ML-DD-RSH-CAM predicts that O vacancy in Y16FeW7O48 (P1) (remark: further charges may be stable) has a (0/+) thermodynamic transition level above the valence band edge of 3.10 eV.
ML-r²SCAN gives ZnSc₂O₄ (P2₁/c) a r2SCAN high-frequency relative permittivity of 4.41.
ML-r²SCAN+rVV10 and HSE06 predicts that B₁₆H₁₂Cl₂CoN₈ (P1̄) has an ε_inf of 3.10.
ML-r²SCAN gives Mg₂Rh₂S₇ (Fd3̄m) a Drude plasma frequency of 1.82 eV.
ML-r²SCAN predicts that melt-quenched amorphous 65.8SiO₂–29.5Ta₂O₅–4.7La₂O₃ (mol%) (remark: a learned potential made the glass) has a predicted Eg (with band tails) of 3.95 eV.
ML-r²SCAN predicts that YNi₄Au (F4̄3m) has an enthalpy of formation of -0.33 eV per atom.
ML-r²SCAN gives AgCd2InS4 (I-42m) an ε_inf of 5.99.
ML-r²SCAN gives Ag2ZnMo (Cm) a Drude plasma frequency of 5.38 eV.
an ML model of a dielectric-dependent hybrid + spin-orbit coupling predicts that a Ba₀.₅Pb₀.₅ZrO₃/calcium stannate heterostructure, strained to Sr₀.₅Pb₀.₅TiO₃ (001) (remark: this method failed a lab check) has a band offset CBM(second layer) − CBM(first layer) of -0.32 eV.
ML-r²SCAN gives a neutral Ti vacancy in RhTi3S6 (R-3) (Ti-rich) a formation energy E_f of 4.20 eV.
ML-r²SCAN predicts that YTaO4 (I41/a) (remark: without LO-TO splitting) has a highest phonon wavenumber at q = 0 (without LO–TO splitting) of 814 1/cm.
ML-r²SCAN gives Mg₃IrGa₂ (P4/mmm) a Drude plasma frequency of 7.17 eV.
ML-r²SCAN predicts that Ni5Co (Cm) has an enthalpy of formation of 0.02 eV per atom.
ML-r²SCAN gives Cs5CuIn2 (Pbam) an enthalpy of formation of -0.06 eV per atom.
ML-r²SCAN+rVV10 gives Fr3BP2 (C2/c) a hole mass of 1.93 m₀.
ML-HSE predicts that AlRhO₂ (P6₃/mmc) has a predicted bandgap energy of 0.00 eV.